Si(111)–Ti$_3$SiC$_2$ interface by ML-r2SCAN => areal energy density of the interface 0.47 J/m^2
InAs(110)–ZrIr$_3$ interface by ML-r2SCAN => areal energy density of the interface 0.82 J/m^2
GaAs(100)–PdZn interface by ML-r2SCAN => areal energy density of the interface 1.03 J/m^2
β-Ga$_2$O$_3$(100)–BaSi interface by ML-r2SCAN => areal energy density of the interface -2.60 J/m^2